Estimates from a network trained on simulations

crystal; theory; remark; electron barrier [eV]
NbAs(001) contact on MgS(100); ML-r2SCAN+rVV10 with HSE06 band edges; this method failed a lab check; 0.62
TbZn(110) contact on Zn2SnO4(100) [spinel (110)]; ML-r2SCAN+rVV10 with HSE06 band edges; "this method failed a lab check; 4f levels left out"; -0.23
Ti2AlC(0001) contact on BAs(100); ML-r2SCAN+rVV10 with HSE06 band edges; this method failed a lab check; 1.17
Fe4N(100) contact on Bi2GeO5(100); ML-r2SCAN+rVV10 with HSE06 band edges; this method failed a lab check; 1.01
P41212 Ti5Si4(100) on P63mc AlN(11-20); ML-r2SCAN+rVV10 with HSE06 band edges; this method failed a lab check; 2.49
NdTe(100) contact on Cu3TaS4(110); ML-r2SCAN+rVV10 with HSE06 band edges; "this method failed a lab check; 4f levels left out"; 0.75
I4/mcm CuAl2(110) on Pm-3m TlBr(110); ML-r2SCAN+rVV10 with HSE06 band edges; this method failed a lab check; 0.00
ZrS(001) contact on Sr3Ti2O7(001); ML-r2SCAN+rVV10 with HSE06 band edges; this method failed a lab check; 0.89
Au(110) contact on SrNiF6(11-20); ML-r2SCAN+rVV10 with HSE06 band edges; this method failed a lab check; 0.53
CoSn(10-10) contact on hexagonal CdS(11-20); ML-r2SCAN+rVV10 with HSE06 band edges; this method failed a lab check; 0.22
Ti3AlN(100) contact on AlN(11-20); ML-r2SCAN+rVV10 with HSE06 band edges; this method failed a lab check; 2.42
Ag(100) contact on Nd2O2Te(102); ML-r2SCAN+rVV10 with HSE06 band edges; "this method failed a lab check; 4f levels left out"; 1.20